Estimated by a model fitted to DFT

- YbHg(100) [Pm3̄m] grown on FeSi(110) [P2₁3]: ML-r2SCAN+rVV10 (remark: this method failed a lab check: work of separation) work per unit area to separate the interface into two free surfaces 2.8 J m-2
- Pm-3m NiAl(110) on P63/mcm Hf5Ge3(10-11): ML-r2SCAN+rVV10 work per unit area to separate the interface into two free surfaces 2.94 J m-2
- P63/mmc VP(10-10) on F-43m AlSb(110): ML-r2SCAN+rVV10 (remark: this method failed a lab check: work of separation) work per unit area to separate the interface into two free surfaces 1.41 J m-2
- Mo(110)–TiAl-terminated antiperovskite-type Ti₃AlC(001) interface: ML-r2SCAN+rVV10 (remark: this method has passed no lab check, and failed one on pairs that react) reversible work per unit area to separate the interface into two free surfaces 3.86 J m-2
- LaOS(110) [Cmce] grown on CaAgAs(101̄0) [P6̄2m]: ML-r2SCAN+rVV10 work per unit area to separate the interface into two free surfaces 1.43 J m-2
- YSi(010) [Cmcm] grown on Cr₅B₃(112) [I4/mcm]: ML-r2SCAN+rVV10 work per unit area to separate the interface into two free surfaces 3.1 J m-2
- P-6m2 WN(10-10) on Fm-3m ZrO2(110): ML-r2SCAN+rVV10 (remark: this method failed a lab check: work of separation) work per unit area to separate the interface into two free surfaces 0.84 J m-2
- Au(111) [Fm3̄m] grown on TbTe(100) [Fm3̄m]: ML-r2SCAN+rVV10 work per unit area to separate the interface into two free surfaces 1.67 J m-2
- HfH₂(101) [I4/mmm] grown on Ag₂ZnSiO₄(010) [Pc]: ML-r2SCAN+rVV10 (remark: this method failed a lab check: work of separation) work per unit area to separate the interface into two free surfaces 2.39 J m-2
- Ir₂Si(100) [Pnma] grown on Mo₂B(001) [I4/mcm]: ML-r2SCAN+rVV10 work per unit area to separate the interface into two free surfaces 5.44 J m-2
- Bi₂Te₃(0001) [R3̄m] grown on MgCl₂(0001) [P3̄m1]: ML-r2SCAN+rVV10 work per unit area to separate the interface into two free surfaces 0.18 J m-2
- Co(111) [Fm3̄m] grown on K₂PdCl₆(111) [Fm3̄m]: ML-r2SCAN+rVV10 (remark: this method failed a lab check: work of separation) work per unit area to separate the interface into two free surfaces 1.49 J m-2
- TaSi₂(0001) [P6₄22] grown on KErTe₂(101̄1) [R3̄m]: ML-r2SCAN+rVV10 (remark: this method failed a lab check: work of separation) work per unit area to separate the interface into two free surfaces 0.85 J m-2
- Fm-3m Al(110) on I4/mcm Ir3Si(110): ML-r2SCAN+rVV10 work per unit area to separate the interface into two free surfaces 5.39 J m-2
- TiW(111) [Fd3̄m] [bcc (111)] grown on InS(101) [Pnnm]: ML-r2SCAN+rVV10 (remark: this method failed a lab check: work of separation) work per unit area to separate the interface into two free surfaces 3.01 J m-2
- Ni(001)–MnP-type PdSi(011) interface: ML-r2SCAN+rVV10 (remark: this method has passed no lab check, and failed one on pairs that react) reversible work per unit area to separate the interface into two free surfaces 3.74 J m-2
- ZrGe(001) [Pnma] grown on Ta₆S(001) [C2/c]: ML-r2SCAN+rVV10 work per unit area to separate the interface into two free surfaces 3.73 J m-2
- Pm-3m Ti3InN(110) on Fm-3m Ag(110): ML-r2SCAN+rVV10 work per unit area to separate the interface into two free surfaces 3.68 J m-2
- Fm-3m ThN(110) on Fm-3m PbS(110): ML-r2SCAN+rVV10 (remark: this method failed a lab check: work of separation) work per unit area to separate the interface into two free surfaces 1.71 J m-2
- Na(110)–B-terminated aluminium diboride-type ScB₂(0001) interface: ML-r2SCAN+rVV10 (remark: this method has passed no lab check, and failed one on pairs that react) reversible work per unit area to separate the interface into two free surfaces 2.29 J m-2
- Cr₃C(010) [Pnma] grown on Rh(111) [Fm3̄m]: ML-r2SCAN+rVV10 work per unit area to separate the interface into two free surfaces 6.12 J m-2
- Ba₃P₄(110) [Fdd2] grown on NbFeSb(100) [F4̄3m]: ML-r2SCAN+rVV10 work per unit area to separate the interface into two free surfaces 1.97 J m-2
- SrZnO₂(001) [Pnma] grown on InF₃(011̄2) [R3̄c]: ML-r2SCAN+rVV10 work per unit area to separate the interface into two free surfaces 1.96 J m-2
- Fm-3m LaSb(100) on P4/mmm MnPt(001): ML-r2SCAN+rVV10 work per unit area to separate the interface into two free surfaces 2.25 J m-2
- ZrTe₂(0001) [P3̄m1] grown on Rb₂O(111) [Fm3̄m]: ML-r2SCAN+rVV10 (remark: this method failed a lab check: work of separation) work per unit area to separate the interface into two free surfaces 0.46 J m-2
- Na(110)–V-terminated A15-type V₃Si(001) interface: ML-r2SCAN+rVV10 (remark: this method has passed no lab check, and failed one on pairs that react) reversible work per unit area to separate the interface into two free surfaces 1.13 J m-2
- P21/c XeF4(10-2) on Cmm2 V2MoO8(010): ML-r2SCAN+rVV10 work per unit area to separate the interface into two free surfaces 0.15 J m-2
- Ag₃Sn(001) [Pmmn] grown on Pm(0001) [P6₃/mmc]: ML-r2SCAN+rVV10 work per unit area to separate the interface into two free surfaces 2.4 J m-2
- MoP(0001) [P6̄m2] grown on W(100) [Im3̄m]: ML-r2SCAN+rVV10 work per unit area to separate the interface into two free surfaces 5.82 J m-2
- Aem2 Ta3S2(010) on F-43m HfPdSn(110): ML-r2SCAN+rVV10 (remark: this method failed a lab check: work of separation) work per unit area to separate the interface into two free surfaces 1.25 J m-2
- CoSi(100) [P2₁3] grown on Lu(101̄1) [P6₃/mmc]: ML-r2SCAN+rVV10 work per unit area to separate the interface into two free surfaces 3.79 J m-2
- Mg₂NF(001) [I4₁/amd] grown on RbTmS₂(0001) [R3̄m]: ML-r2SCAN+rVV10 work per unit area to separate the interface into two free surfaces 0.26 J m-2